Estimated by a model fitted to DFT

formula  symmetry  system  theory  remark  result
GaP  F-43m  As migration by the vacancy mechanism, zinc-blende, on P's site, paired with a vacancy of P, charge -1  estimated r2SCAN  -  activation energy for migration 2.73 eV
CuAu-I ordered InGaAs2  P-4m2  1NN complex of the Mg-on-Ga substitution with Zn on the In sublattice, an ordered alloy  ML-estimated HSE06  -  pair binding energy (Mg_Ga(-1) + Zn_In(-1) + 2 h⁺ → Mg_Ga–Zn_In(0)) -0.01 eV
CdTe  F-43m  migration of interstitial Bi, zinc-blende, charge +1  ML-r2SCAN  -  migration barrier 0.9 eV
germanium  -  substitutional Ga on the Ge site adjacent to the N_i defect  ML-estimated HSE06  -  binding energy (positive if they attract) (Ga_Ge(-1) + N_i(0) → Ga_Ge–N_i(-1)) 0.32 eV
HfSiO4  I41/amd  +3 state of diffusing P interstitials, zircon-type  ML-r2SCAN  -  migration barrier 1.85 eV
2H-MoS2  P63/mmc  vacant Mo site next to the Sn-on-Mo substitution  ML-HSE06  -  pair binding energy at total charge -1 1.01 eV
TiO2  -  +3 state of Cu atom at an interstitial site, anatase  ML-HSE06  -  migration barrier 1.13 eV
wurtzite ZnO  P63mc  Y_Zn substitutional defect paired with an interstitial Cu atom at nearest-neighbour distance  estimated HSE06  -  energy released by the reaction Y_Zn(+1) + Cu_i(+1) → Y_Zn–Cu_i(+2) -0.38 eV
rutile GeO2  -  Fe_Ge substitutional defect and the C_i defect side by side  surrogate HSE06  -  binding energy (attraction positive) for Fe_Ge(-1) + C_i(+1) → Fe_Ge–C_i(0) 1.18 eV
beta-Si3N4  -  vacancy on the Si sublattice and the Hf-on-Si substitution on neighbouring sites  surrogate HSE06  shallow levels aren't counted  transition level for -3/-4 relative to the VBM 3.27 eV
β-Ga2O3  C2/m  nearest-neighbour configuration of a single Ni atom replacing Ga and W substituting for Ga  ML-estimated HSE06  shallow levels aren't counted  E_C − ε(+2/+1) 2.01 eV
HfO2  Pca21  B_Hf-Ba_Hf complex  ML-HSE06  shallow levels aren't counted  energy of the -3/-5 transition above the valence band top 5.91 eV
α-Al2O3  -  complex of La on the Al site and a Ni_i interstitial  estimated HSE06  -  complex binding energy, La_Al(0) + Ni_i(+2) → La_Al–Ni_i(+2) 0.45 eV
silicon  -  extra Fe atom between lattice sites and the Si interstitial on neighbouring sites  ML-predicted HSE06  shallow levels aren't counted  +2/+1 charge-state transition energy above the VBM 0.15 eV
CaF2  Fm-3m  interstitial Sn diffusion, fluorite-type, charge 0  ML-predicted r2SCAN  -  hopping barrier for long-range diffusion 0.78 eV
ZnSe  F-43m  Zn-site Re with an adjacent Zn vacancy [-2], zinc-blende  estimated HSE06  -  rate-limiting migration barrier 1.73 eV